Calculated results with some random noise added

Within approximate DFT (r2SCAN), argon interstitial migration in 4H-SiC (neutral charge state) (remark: At the highest saddle the closed shell isn't the lowest electronic state) is found to have a 2D migration barrier in the (0 0 1) plane of 2.16 eV.
A hafnium–aluminum defect pair (Hf(Zr)–Al(Zr)) in monoclinic ZrO2 was studied in approximate hybrid DFT (HSE06), where its binding energy E_b for neutral defects (positive = bound) equals 0.69 eV.
A vacancy–niobium defect pair (Vac(Hf)–Nb(Hf)) in monoclinic HfO2 [P21/c] was studied in approximate hybrid DFT (HSE06) (remark: Nb_Hf–v_Hf(-4) may not be converged; Nb_Hf–v_Hf can rearrange into a lower defect), where its charge-state transition level (-3/-4) referenced to the VBM equals 5.32 eV.
Within approximate hybrid DFT (HSE06), the phosphorus–vacancy pair (E center) (Vac(Ge)–P(Ge)) in diamond-cubic Ge is found to have a charge-state transition level (-2/-3) referenced to the VBM of 0.3 eV.
A germanium–boron defect pair (Ge(Si)–B(Si)) in low quartz (SiO2) was studied in approximate hybrid DFT (HSE06), where its binding energy E_b for E_F = E_v + E_g/2 (positive = bound) equals -0.01 eV.
In on Ga's site next to O on N's site in wurtzite GaN [P63mc] was studied in approximate hybrid DFT (HSE06), where its binding energy E_b for E_F = E_v + E_g/2 (positive = bound) equals -0.35 eV.
Within approximate hybrid DFT (HSE06), a nitrogen–fluorine defect pair (N(O)–F(O)) in beta-Ga2O3 [C2/m] is found to have a binding energy E_b for (F(O)-N(O))^{••} formed from F(O)^{•} + N(O)^{•} (positive = bound) of -0.66 eV.
A calcium–calcium defect pair (Ca(Al)–Ca(Al)) in wurtzite AlN was studied in approximate hybrid DFT (HSE06), where its binding energy E_b for p-type limit, E_F = E_v (positive = bound) equals -0.13 eV.
A selenium–gold defect pair (Se(Si)–Au(Si)) in diamond cubic Si was studied in approximate hybrid DFT (HSE06), where its charge-state transition level (+2/+1) under the CBM equals 1.39 eV.
Within approximate hybrid DFT (HSE06), a zirconium–aluminum defect pair (Zr(Y)–Al(Y)) in cubic Y2O3 is found to have a charge-state transition level (+1/0) referenced to the VBM of 5.47 eV.
Within approximate hybrid DFT (HSE06), an oxygen–fluorine defect pair (O(i)–F(O)) in HfZrO4 [Pc] (chemically ordered alloy) (remark: the host may rearrange around F_O–O_i(+1)) is found to have a binding energy E_b for (F(O)-O(i))^{•} formed from F(O)^{•} + O(i)^{×} (positive = bound) of 0.24 eV.
A nitrogen–aluminum defect pair (N(O)–Al(Zn)) in zincite (ZnO) was studied in approximate hybrid DFT (HSE06), where its binding energy E_b for neutral defects (positive = bound) equals 1.71 eV.
Within approximate hybrid DFT (HSE06), an oxygen–lanthanum divacancy (Vac(O)–Vac(La)) in hexagonal La2O3 is found to have a binding energy E_b for (Vac(La)-Vac(O))′ formed from Vac(La)′′′ + Vac(O)^{••} (positive = bound) of 1.52 eV.
Within approximate hybrid DFT (HSE06), interstitial F next to interstitial F in CaF2 [Fm-3m] is found to have a charge-state transition level (+1/0) referenced to the VBM of 1.53 eV.
Ga migration by the interstitial mechanism in YOF [R-3m] (rhombohedral, charge +1) was studied in approximate hybrid DFT (HSE06), where its 2D migration barrier in the (0 0 1) plane equals 1.56 eV.
Within approximate hybrid DFT (HSE06), indium interstitial migration in corundum Al2O3 (1+ charge state) is found to have a migration barrier E_m in the [0 0 1] direction of 1.56 eV.
N migration by the vacancy mechanism in TiO2 [I41/amd] (anatase, on O's site, paired with a vacancy of O, charge +1) was studied in approximate DFT (r2SCAN) (remark: The lowest form's or the saddle's largest moves, in the smaller cell and then in HSE06, add up to over 0.8 Å, so HSE06's value is less sure), where its migration barrier E_m in the [0 1 0] direction equals 2.08 eV.
Mg migration by the vacancy mechanism in W [Im-3m] (bcc, on W's site, paired with a vacancy of W) was studied in approximate DFT (r2SCAN), where its E_m (3D) equals 2.1 eV.
Within approximate hybrid DFT (HSE06), a vacancy–nitrogen defect pair (Vac(O)–N(O)) in hexagonal GeO2 (remark: N_O–v_O(0) has rearranged away from the named sites) is found to have a binding energy E_b for (N(O)-Vac(O))^{×} formed from N(O)^{×} + Vac(O)^{×} (positive = bound) of 1.27 eV.
A zinc–selenium defect pair (Zn(In)–Se(P)) in zinc-blende InP [F-43m] was studied in approximate hybrid DFT (HSE06), where its binding energy E_b for n-type limit, E_F = E_c (positive = bound) equals 0.72 eV.
Within approximate hybrid DFT (HSE06), a vacancy–gallium defect pair (Vac(Zn)–Ga(Zn)) in InGaZnO4 [P2/m] (chemically ordered alloy) (remark: the host may rearrange around Ga_Zn–v_Zn(+2); a lower state of Ga_Zn–v_Zn(+2) may be missing; the host may rearrange around v_Zn(+1); a lower state of v_Zn(+1) may be missing) is found to have a binding energy E_b for p-type limit, E_F = E_v (positive = bound) of 0.03 eV.